compound	symmetry	system	theory	remark	result
La3Si2O8I	C2/c	-	ML-r2SCAN	without LO-TO splitting	highest Γ-point phonon frequency 1016 cm^-1
HfSc7N8	Fm-3m	neutral scandium vacancy (V(Sc)), Sc-rich conditions	ML-r2SCAN	-	energy of formation 5.8 eV